# Values estimated by a neural network

ML-r2SCAN+rVV10 run on La4SnBiO (Cmcm, No. 63) finished: shear modulus = 28.5 GPa
ML-r2SCAN+rVV10 run on Ge33Sb31Se15Te21 glass (remark: a learned potential made the glass) finished: density = 5.55 g/cm³
ML-r2SCAN+rVV10 with HSE06 band edges run on film of BeSiN2(010) on SnNb2O6(100) finished: valence offset (film less substrate) = -1.07 eV
ML-r2SCAN meta-GGA run on Sn5Pt8O2F22 (Pnn2) finished: mean electron effective mass = 4.4 electron masses
ML-r2SCAN+rVV10 run on Os(0001) bonded to BP(110) (zinc blende structure) (remark: this method failed a lab check) finished: work of separation = 3.43 J/m²
ML-r2SCAN meta-GGA run on BiPd2SbP (P4/nmm, No. 129) finished: bulk modulus = 99 GPa
ML-r2SCAN+rVV10 with HSE06 band edges run on CuHgSeBr (Pmma, No. 51), C_i, at the allowed chemical potentials that minimize its formation energy (remark: further charges may be stable) finished: formation energy with Fermi level in mid gap = 3.95 eV
ML-HSE06+SOC run on Ga0.3125In0.6875Sb–Al0.3125Ga0.6875As0.375Sb0.625 heterointerface, coherently strained to (110)-oriented In0.75Ga0.25Sb (remark: this method failed a lab check) finished: electron barrier from the first layer into the second = -0.23 eV
ML-r2SCAN+U run on MgO (magnesia) (P6_3/mmc, No. 194), (21-30) surface plane finished: surface energy = 1.88 J/m²
ML-r2SCAN with HSE06 band edges run on BeS (beryllium sulphide) (F-43m, No. 216), Li_Be (remark: further charges may be stable) finished: transition level above valence band (0/-1) = 0.79 eV
ML-r2SCAN meta-GGA run on MgHf4O9 (C2/m) finished: mean lattice thermal conductivity with one isotope of each element at 300 K by the Boltzmann equation in r2SCAN = 6.5 W/(m K)
ML-r2SCAN+U run on Pa2Sn4O9(100) slab (P1, No. 1), from the bulk band edges finished: ionization potential = 5.12 eV